Estimates from a network trained on simulations (not simulated directly)

* La2Co6ZnSb in C2/m: ML-r²SCAN Im ε_inter at ħω = 3 eV 12.6
* Ta2Ni3Rh3 in No. 47: ML-r²SCAN Im ε_inter at ħω = 3 eV 30.7